Surrogate-model predictions

* α-Al2O3, Cd interstitial in charge state 0: ML-predicted HSE06 migration barrier 1.29 eV